Estimates, from a fitted model

For each compound: ML-estimated formation enthalpy [eV/atom]; ML-estimated highest Γ-point phonon frequency [cm⁻¹]; ML-estimated bulk modulus B [GPa]; ML-estimated Debye θ [kelvin]
LuS5: -0.93, 513, 25.3, 200
LiOZn (I4/mmm, no. 139): -1.62, 565, 72, 440
Bi$_{2}$F$_{24}$In$_{3}$Na$_{9}$: -2.76, 502, 45.6, 310
Mg$_{2}$O$_{7}$Os$_{2}$: -1.82, 745, 179, 540
O$_{19}$Rb$_{6}$S$_{3}$Sn$_{2}$Tb$_{2}$: -2.32, 1110, 55, 340
Al$_{2}$CoMn: -0.41, 382, 132, 570
KAl(GeO3)2: -2.41, 966, 83, 500
Li3DyAs2: -1.09, 359, 53, 370